Machine-learning estimates, not calculations

compound  symmetry  system  functional  remark  result
2H-WSe2  -  Be on W's site next to Ti on W's site  estimated HSE06  shallow levels aren't counted  ε(0/-1) above the valence band maximum 0.09 eV
wurtzite ZnO  -  H_i-Zn_i complex  ML-HSE06  -  energy released by the reaction H_i(+1) + Zn_i(+2) → H_i–Zn_i(+3) -0.88 eV
SiGe, ordered as zinc blende (the real alloy is random)  -  Ag on the Si sublattice paired with substitutional Ga on the Si site at nearest-neighbour distance  ML-estimated HSE06  -  binding energy (positive if they attract) (Ag_Si(-1) + Ga_Si(-1) → Ag_Si–Ga_Si(-2)) -0.17 eV
wurtzite AlN  P63mc  Si on Al's site next to interstitial vanadium (V, which isn't a vacancy)  surrogate HSE06  -  pairing energy (Si$_{Al}^{+}$ + vanadium$_{i}^{+}$ -> (Si$_{Al}$–vanadium$_{i}$)$^{2+}$, positive means attraction) -0.39 eV
SiO2  P3221  interstitial Zr atoms carrying total charge +4, α-quartz  ML-estimated r2SCAN  -  migration barrier 1.1 eV
4H-SiC  -  one B atom in place of a host C atom adjacent to Al on the C sublattice  surrogate HSE06  shallow levels aren't counted  0/-1 ionization level above the VBM 1.47 eV
ferroelectric orthorhombic HfO2  -  first-neighbour pair formed by a single C atom replacing O and substitutional W on the Hf site  ML-estimated HSE06  -  binding energy of the +8 complex -1.83 eV
β-Si3N4  -  Fe atom at an interstitial site in the +2 charge state  estimated r2SCAN  -  migration barrier 0.29 eV
Sc2O3  -  +1 state of Cl_O bound to a nearest-neighbour O vacancy, bixbyite  estimated HSE06  -  kinetic barrier to long-range diffusion 2.92 eV
α-Al2O3  -  nearest-neighbor pair of a chromium atom at an interstitial site and a Si_Al substitution  estimated HSE06  shallow levels aren't counted  energy of the +3/+2 transition above the valence band top 3.02 eV
zircon-type HfSiO4  -  complex of W in place of one Si atom and a missing Hf atom  surrogate HSE06  -  binding energy (positive if they attract) (Fermi level at the conduction band's bottom) -1.9 eV
m-ZrO2  -  nearest-neighbour configuration of Sn on the Zr sublattice and substitutional Ba on the Zr site  estimated HSE06  shallow levels aren't counted  ε(0/-2) measured down from the conduction band edge 3.47 eV
hexagonal GaN  -  Hf-on-Ga substitution directly beside Ca on the Ga sublattice  ML-predicted HSE06  -  energy released by the reaction Ca_Ga(-1) + Hf_Ga(+1) → Ca_Ga–Hf_Ga(0) 0.57 eV
3C-GaP  -  complex of a vacant gallium site and a copper atom at an interstitial site  ML-estimated HSE06  shallow levels aren't counted  (+1/0) level measured from the valence band maximum 0.02 eV
β-Ga2O3  -  1NN complex of Li occupying one Ga site with O on the Ga sublattice  ML-estimated HSE06  shallow levels aren't counted  CBM-referenced depth of ε(+2/+1) 3.33 eV
litharge-type SnO  -  Mg atom occupying a Sn site paired with substitutional Zn on the Sn sublattice  ML-estimated HSE06  -  neutral binding energy 0.22 eV
TiO2  I41/amd  +2 state of Au_int, anatase  ML-HSE06  -  migration barrier 1.41 eV
bulk 2H-MoS2  -  F occupying one S site as a nearest neighbour of Ca occupying one Mo site  ML-HSE06  -  binding energy of the pair in charge state 0 1.94 eV
diamond  -  complex of S replacing a C atom and Y replacing a C atom  ML-HSE06  -  binding energy at E_F = mid-gap 3.69 eV
CaF2  Fm-3m  C on F's site next to O on F's site  ML-estimated HSE06  -  charge-conserving binding energy for C_F(+2) + O_F(-1) → C_F–O_F(+1) 3.14 eV
cubic BAs  -  Hf_B-Mn_i complex  surrogate HSE06  -  binding energy at E_F = the conduction band's bottom 0.43 eV
zinc-blende CdTe  -  Si_Cd–V_Cd complex in the -2 charge state  ML-r2SCAN  -  migration barrier 1.64 eV
silicon  -  Cl interstitial next to a Fe interstitial  surrogate HSE06  -  association energy for Cl_i(0) + Fe_i(0) → Cl_i–Fe_i(0) 0.7 eV
antiferrodistortive SrTiO3  -  Mg on the Ti sublattice in the first coordination shell of C occupying one O site  surrogate HSE06  -  charge-conserving binding energy for C_O(+4) + Mg_Ti(-2) → C_O–Mg_Ti(+2) 0.74 eV
Hf0.5Zr0.5O2 in hafnia's polar orthorhombic form, with Hf and Zr in alternate (001) planes  -  Cd-on-Hf substitution immediately neighbouring a single Sr atom replacing Zr  ML-estimated HSE06  -  complex binding energy, Cd_Hf(0) + Sr_Zr(+1) → Cd_Hf–Sr_Zr(+1) 0.89 eV
bixbyite In2O3  -  Y on In's site next to interstitial Co  estimated HSE06  shallow levels aren't counted  transition level above valence band (+2/+1) 1.96 eV
bixbyite Y2O3  -  selenium at an oxygen site beside nitrogen at an oxygen site  estimated HSE06  -  binding energy of the complex formed via N_O(-1) + Se_O(0) → N_O–Se_O(-1) 0.12 eV
In0.5Ga0.5As, with In and Ga in alternate (001) planes (the real alloy is mostly random)  -  nearest-neighbour pair of a single Co interstitial and substitutional S on the As site  surrogate HSE06  -  binding energy (positive if they attract) (S_As(+1) + Co_i(+1) → S_As–Co_i(+2)) -0.32 eV
zinc-blende InP  -  Ca_In-Sn_In pair  ML-estimated HSE06  -  binding energy for Ca_In(-1) + Sn_In(+1) → Ca_In–Sn_In(0) 0.3 eV
zinc-blende ZnSe  F-43m  W_Zn-Zn_i complex  ML-estimated HSE06  shallow levels aren't counted  +3/+2 level relative to the VBM 0.54 eV
A-La2O3  -  single H interstitial in the first coordination shell of the Zr-on-La substitution  surrogate HSE06  shallow levels aren't counted  E(0/-1) − E_VBM 4.97 eV
bulk 2H-WS2  -  nearest-neighbour pair of As occupying one S site and substitutional Mo on the W site  ML-HSE06  shallow levels aren't counted  transition level above valence band (0/-1) 0.35 eV